Calculated results with some random noise added

approximate HSE06 predicts that the N interstitial in the first coordination shell of one Ga atom in place of a host Al atom in wurtzite AlN has a +1/0 transition level relative to the CBM (downward) of 3.28 eV.
approximate HSE06 gives the Al monovacancy paired with substitutional Y on the Al site at nearest-neighbour distance in alpha-Al2O3 (remark: the host may rearrange around Y_Al–v_Al(+3); Y_Al–v_Al(+2) can rearrange into a lower defect; the host may rearrange around Y_Al–v_Al(+2); Y_Al–v_Al can rearrange into a lower defect) a E_C − ε(+3/+2) of 8.1 eV.
approximate HSE06 gives a vacancy of Ge next to a vacancy of O in argutite (GeO2) (remark: v_Ge–v_O(+2) can rearrange into a lower defect; the host may rearrange around v_Ge–v_O(+2); a lower state of v_Ge–v_O(+2) may be missing; the host may rearrange around v_Ge–v_O(+1); v_Ge–v_O can rearrange into a lower defect) an energy of the +2/+1 transition below the conduction band bottom of 2.71 eV.
approximate HSE06 predicts that the V_Zn defect adjacent to a single Zn vacancy in zinc-blende ZnS (remark: v_Zn–v_Zn(+1) can rearrange into a lower defect; the host may rearrange around v_Zn–v_Zn(+1); v_Zn–v_Zn(0) can rearrange into a lower defect; v_Zn–v_Zn can rearrange into a lower defect) has a transition level below conduction band (+1/0) of 3.58 eV.
approximate HSE06 predicts that a Si_Hf substitution paired with an extra, interstitial O atom in HfO2 (Pca21) (remark: some electrons of Si_Hf–O_i(-4) may be the host's own) has a -2/-4 level below the conduction band minimum of 1 eV.